Every entry in this file is a machine-learned estimate of what the listed functional would return, not a calculated or measured result. Some random noise has been added.

Evaluating the pair binding energy (energy of the isolated neutral defects minus that of the neutral pair) for a single platinum adatom and substitutional carbon on the Te site side by side in MoTe2 monolayer with ML-predicted HSE06 hybrid DFT gives about 1.83 eV.
The ML-predicted HSE06 hybrid DFT data give the binding energy (positive if they attract) (between neutral defects) for lanthanum-site carbon adjacent to oxygen-site nitrogen in hexagonal lanthanum sesquioxide as about 4.35 eV.
The entry for the nickel–manganese complex (Niᵢ–Mnᵢ) in beta-gallium oxide (C2/m) records the ML-predicted HSE06 hybrid DFT pair binding energy for neutral defects (positive means attraction) as about 1.22 eV.
Here the complex binding energy (neutral pair from neutral constituents, energy released on pairing) for Ba on Zn's site next to interstitial O in wurtzite ZnO (P63mc) is given by ML-predicted HSE06 hybrid DFT as about 0.3 eV.
With the ML-predicted HSE06 hybrid DFT functional, the pairing energy for neutral defects (positive = bound) for the Nb-O pair (Nb_{i}–O_{i}) in calcium difluoride (Fm-3m) works out to 7.8 eV.
Using ML-predicted HSE06 hybrid DFT, we find that the defect-defect binding energy for a pair of adjacent defects in MoTe2 monolayer comprising one aluminum atom adsorbed on the sheet and selenium on the Mo sublattice (remark: all defects neutral) is 2.18 eV.
This section concerns interstitial Cu next to interstitial N in rutile SnO2 (P42/mnm), whose association energy for neutral pair from neutral constituents (energy cost of separating the pair) in ML-predicted HSE06 hybrid DFT is about 2.8 eV.
